Estimated by a model fitted to DFT

MoO2(101) [P42/mnm]/MgI2(0001) [P-3m1] was studied in estimated r²SCAN+rVV10 (remark: this method failed a lab check: work of separation), where its ideal work of separation equals 0.31 J m-2. Within estimated r²SCAN+rVV10, Pb(001) on HfO2(210) (polar orthorhombic hafnia structure) (remark: this method failed a lab check: a work of adhesion's change between two substrates) is found to have an ideal work of separation of 0.63 J m-2. Within estimated r²SCAN+rVV10, W(110) on O-ended PdCoO2(0001) (delafossite structure) (remark: this method has passed no lab check, and failed one on pairs that react) is found to have an ideal work of separation of 4.35 J m-2. HgCdTe2(100) [P-4m2] [zincblende (110)]/SrZrO3(001) [Pnma] was studied in estimated r²SCAN+rVV10, where its ideal work of separation equals 0.63 J m-2. Within estimated r²SCAN+rVV10, Zr(10-10) [P63/mmc]/BiGaO3(100) [Pcca] (remark: this method failed a lab check: work of separation) is found to have an ideal work of separation of 4.59 J m-2. ZrSe2(0001) [P-3m1]/Sr4As2O(001) [I4/mmm] was studied in estimated r²SCAN+rVV10, where its ideal work of separation equals 0.64 J m-2. SrSi6N8(010) [Imm2]/Li2Te(111) [Fm-3m] was studied in estimated r²SCAN+rVV10, where its ideal work of separation equals 0.72 J m-2. YZn(100) [Pm-3m]/BaSrTi2O6(110) [I4mm] [perovskite (100)] was studied in estimated r²SCAN+rVV10 (remark: this method failed a lab check: work of separation), where its ideal work of separation equals 2.47 J m-2. Fm-3m Co2MnAl(100) on P4/mmm MnIr(112) was studied in estimated r²SCAN+rVV10, where its ideal work of separation equals 4.23 J m-2. TiRu(100) [Pm-3m]/HfTe2(0001) [P-3m1] was studied in estimated r²SCAN+rVV10, where its ideal work of separation equals 1.67 J m-2. Within estimated r²SCAN+rVV10, F-43m NbFeSb(100) on I-42m Cu2HgSiTe4(001) is found to have an ideal work of separation of 2.26 J m-2. Within estimated r²SCAN+rVV10, PtSe2(0001) [P-3m1]/BaNbO3(111) [Pm-3m] is found to have an ideal work of separation of 1.83 J m-2. P-6m2 WC(11-20) on P42/mnm MgF2(100) was studied in estimated r²SCAN+rVV10 (remark: this method failed a lab check: work of separation), where its ideal work of separation equals 0.56 J m-2. Within estimated r²SCAN+rVV10, Pnnm PtGe2(101) on Imma Ca3GeO(121) (remark: this method failed a lab check: work of separation) is found to have an ideal work of separation of 1.55 J m-2. Pm-3m ZrRh3(100) on Fm-3m Ir(100) was studied in estimated r²SCAN+rVV10, where its ideal work of separation equals 6.43 J m-2. Within estimated r²SCAN+rVV10, TbMg(110) [Pm-3m]/YFeO3(110) [Pnma] (remark: this method failed a lab check: work of separation) is found to have an ideal work of separation of 2.78 J m-2.